# Properties predicted by machine learning for possibly hypothetical materials (not first-principles results)

formula  symmetry  method  estimated bandgap [eV]
tetragonal LiAl$_2$VN$_4$  I$\bar{4}$2m  ML-HSE  3.19
Be2Zn3I2O12  P42/mmc  ML-HSE  2.88